Rough figures, taken from calculations and perturbed at random.

When La in Ag at 500 K is treated with approximate r2SCAN, the E_seg,min is about -1.2 eV.
The approximate r2SCAN E_seg,min for Ti alloyed with Zr (T = 550 K) is about -0.42 eV.
The predicted E_seg,min for Ta alloyed with Ru (T = 700 K), using approximate r2SCAN, is 0.11 eV.
The short answer is that the approximate r2SCAN E_seg,min for Ir alloyed with Ba (T = 750 K) is about -3.7 eV.
The approximate r2SCAN result for the E_seg,min of Cu alloyed with Ta (T = 500 K) is about -0.7 eV.
Going by approximate r2SCAN, the E_seg,min for Cu alloyed with C (T = 700 K) should be -1.29 eV.
The approximate r2SCAN functional places the E_seg,min for Ti alloyed with As (T = 900 K) at about -0.3 eV.
When W alloyed with Se (T = 800 K) is treated with approximate r2SCAN, the E_seg,min is about -2.5 eV.
In this work, the E_seg,min for Hf in Ag at 800 K at the approximate r2SCAN level is about 0.0 eV.
